Surrogate-model predictions

formula	functional	remark	result
film of I41md TaP(103) on Fm-3m Ir2P(100)	ML-predicted r²SCAN+rVV10	-	interface separation energy 4.5 J m-2
film of I4/mmm NbGa3(101) on Pnma CaTiO3(010)	ML-predicted r²SCAN+rVV10	this method failed a lab check: work of separation	interface separation energy 1.1 J m-2
P-3m1 Ti2O(01-11) on Pnma PtSi(100)	ML-predicted r²SCAN+rVV10	-	interface separation energy 3.4 J m-2
film of Fm-3m YH2(111) on Fm-3m PbF2(111)	ML-predicted r²SCAN+rVV10	this method failed a lab check: work of separation	interface separation energy 0.8 J m-2
Pm-3n Mo3Ge(110) on F-43m HoAuSn(110)	ML-predicted r²SCAN+rVV10	this method failed a lab check: work of separation	interface separation energy 3.4 J m-2
Ag(111) in contact with MnP-type PtSi(210)	ML-predicted r²SCAN+rVV10	this method has passed no lab check, and failed one on pairs that react	work of interfacial separation per unit area 2 J m-2
film of P-1 HfZrO4(001) [baddeleyite (001)] on R-3m RbLuO2(10-14)	ML-predicted r²SCAN+rVV10	-	interface separation energy 1 J m-2
Pnma TiSi(110) on Fm-3m BaTe(100)	ML-predicted r²SCAN+rVV10	this method failed a lab check: work of separation	interface separation energy 0.9 J m-2